Properties predicted by machine learning for possibly hypothetical materials:

MgScF5 (C2/c) was studied in ML-r²SCAN shifted to the HSE06 gap, where its onset of direct absorption at 1 per μm equals 9.13 eV.